Estimates, from a fitted model

For each compound: ML-estimated mean atomic volume [Å³/atom]; ML-estimated enthalpy of formation [eV/atom]; ML-estimated Young modulus [GPa]; ML-estimated Debye temperature [kelvin]
LaDyO3 | 15.28, -3.8, 179, 400
Ca3InS4F | 21.3, -2.2, 75, 330
Se3Cl8 | 28.5, -0.41, 13.1, 140
CuGa2O4 | 10.30, -1.9, 194, 520
MnAs2S6 | 21.9, -0.30, 36.6, 230
Sc2Ga9CoGe2 | 16.95, -0.40, 117, 310
Na3NdAs2 | 24.1, -0.9, 63, 290
MnZrSe3 | 23.4, -1.2, 58, 220
Fe2CuNi | 11.83, 0.01, 163, 390
CrMnIrO6 | 10.43, -1.5, 207, 490
SiSn3Ir3 | 18.21, -0.40, 161, 240
Ge(InSe2)2 | 26.2, -0.50, 43.2, 190
PrRh4Si4 | 15.57, -0.9, 223, 420
Zn5Co2N4 | 11.57, -0.18, 167, 410
Pm-3m YLi | 27.1, 0.02, 32.7, 260
Ga5RbSe8 | 26.5, -0.9, 46.5, 210
EuIn2Cu | 23.3, -0.41, 73, 220
CoH6C4S5 | 14.71, -0.05, 18.4, 250
GaCr2Ge | 13.96, -0.13, 140, 380
Tb3GeC | 22.1, -0.75, 151, 320
La4B2Br5 | 27.7, -1.6, 46.0, 190
Na2NiSi3O8 | 12.56, -2.7, 86, 520
P21/c YSe2H9O12 | 10.85, -1.3, 33.5, 320
Ba2PrGaSe5 | 29.3, -1.9, 57, 210
YFeSn2O7 | 11.87, -2.4, 225, 530
I4/mmm Ca11In6Si4 | 27.6, -0.53, 64, 290
Cs0.96Rb0.04CeCdSe3 | 33.1, -1.6, 32.0, 160
NbTl2AgTe4 | 31.4, -0.31, 23.8, 120
Al0.9Si0.1 | 16.37, -0.05, 87, 420
NaFeBO3 | 10.82, -2.2, 93, 480
SrGd2K7Al15O30 | 14.47, -3.2, 104, 480
BaFSe3 | 26.3, -1.6, 33.2, 180